- NaBi(IO3)3(OH) (space group P-1): ML-r2SCAN + spin-orbit coupling band gap E_g including spin-orbit coupling (r2SCAN) 3.34 eV
- BaMg3Si4O12 (space group C2): ML-r2SCAN + spin-orbit coupling band gap E_g including spin-orbit coupling (r2SCAN) 5.44 eV
- TlHg3Cl7 (space group C2/m): ML-r2SCAN + spin-orbit coupling band gap E_g including spin-orbit coupling (r2SCAN) 2.78 eV
- RaY2ZnS5 (space group I4/mcm): ML-r2SCAN + spin-orbit coupling band gap E_g including spin-orbit coupling (r2SCAN) 1.73 eV
- Li4CaCu3F12 (space group Im-3): ML-r2SCAN + spin-orbit coupling band gap E_g including spin-orbit coupling (r2SCAN) 2.24 eV
- K2AuGaH6 (space group Cm): ML-r2SCAN + spin-orbit coupling band gap E_g including spin-orbit coupling (r2SCAN) 3.99 eV
- Hf3Ni4Sb4 (space group I-42m): ML-r2SCAN + spin-orbit coupling band gap E_g including spin-orbit coupling (r2SCAN) 0.74 eV
- FrRb3K4Br8 (space group R-3m): ML-r2SCAN + spin-orbit coupling band gap E_g including spin-orbit coupling (r2SCAN) 4.76 eV
- C4H14N2O7S2Zn (space group P-1): ML-r2SCAN + spin-orbit coupling band gap E_g including spin-orbit coupling (r2SCAN) 5.21 eV
- C10H13Ge5OTe (space group C2): ML-r2SCAN + spin-orbit coupling band gap E_g including spin-orbit coupling (r2SCAN) 2.10 eV
- SrSn3S4 (space group Pm): ML-r2SCAN + spin-orbit coupling band gap E_g including spin-orbit coupling (r2SCAN) 0.77 eV
- Zn2CdHg3Te2Se4 (space group P2/c): ML-r2SCAN + spin-orbit coupling band gap E_g including spin-orbit coupling (r2SCAN) 0.36 eV
- C12H10CdI2N6S2 (space group P2/c): ML-r2SCAN + spin-orbit coupling band gap E_g including spin-orbit coupling (r2SCAN) 1.73 eV
- C22H32N12O10Cd (space group P-1): ML-r2SCAN + spin-orbit coupling band gap E_g including spin-orbit coupling (r2SCAN) 3.26 eV
- Sr3Ca3In2Sb2O14 (space group P2): ML-r2SCAN + spin-orbit coupling band gap E_g including spin-orbit coupling (r2SCAN) 3.10 eV
- SrLi2SiTe2S2 (space group Fmm2): ML-r2SCAN + spin-orbit coupling band gap E_g including spin-orbit coupling (r2SCAN) 1.66 eV
- Te14As5P5I2 (space group Cm): ML-r2SCAN + spin-orbit coupling band gap E_g including spin-orbit coupling (r2SCAN) 0.49 eV
- Cs2PbI3Cl (space group R3): ML-r2SCAN + spin-orbit coupling band gap E_g including spin-orbit coupling (r2SCAN) 1.64 eV
- K2Li2Mg2TeSe3 (space group P1): ML-r2SCAN + spin-orbit coupling band gap E_g including spin-orbit coupling (r2SCAN) 3.03 eV
- YIn15S23 (space group P4bm): ML-r2SCAN + spin-orbit coupling band gap E_g including spin-orbit coupling (r2SCAN) 1.36 eV
- ordered In0.5Ga1.5O3 (space group Pna21): ML-r2SCAN + spin-orbit coupling band gap E_g including spin-orbit coupling (r2SCAN) 2.70 eV
- SrLaAuSe3 (space group P63/mmc): ML-r2SCAN + spin-orbit coupling band gap E_g including spin-orbit coupling (r2SCAN) 1.14 eV
- Hg13H11N7O3 (space group P2/c): ML-r2SCAN + spin-orbit coupling band gap E_g including spin-orbit coupling (r2SCAN) 1.17 eV
- Sn7ZrO16 (space group P-1): ML-r2SCAN + spin-orbit coupling band gap E_g including spin-orbit coupling (r2SCAN) 2.28 eV
- Te2H31C41N3 (space group P-1): ML-r2SCAN + spin-orbit coupling band gap E_g including spin-orbit coupling (r2SCAN) 1.73 eV
- KNaBeBr4 (space group P21/m): ML-r2SCAN + spin-orbit coupling band gap E_g including spin-orbit coupling (r2SCAN) 5.16 eV
- Sr2PtO4 (space group I41/acd): ML-r2SCAN + spin-orbit coupling band gap E_g including spin-orbit coupling (r2SCAN) 0.65 eV
- Li3Dy2AcTe6 (space group C2/m): ML-r2SCAN + spin-orbit coupling (remark: 4f levels left out) band gap E_g including spin-orbit coupling (r2SCAN) 1.21 eV
- ordered Hf0.5Ti0.5O2 (space group P-1): ML-r2SCAN + spin-orbit coupling band gap E_g including spin-orbit coupling (r2SCAN) 3.62 eV
- calcium tetrafluoroborate (Ca(BF4)2) (space group C2/m): ML-r2SCAN + spin-orbit coupling band gap E_g including spin-orbit coupling (r2SCAN) 8.36 eV
- KS2BrO8 (space group C2/m): ML-r2SCAN + spin-orbit coupling band gap E_g including spin-orbit coupling (r2SCAN) 3.08 eV
- SiFS3 (space group C2/m): ML-r2SCAN + spin-orbit coupling band gap E_g including spin-orbit coupling (r2SCAN) 2.39 eV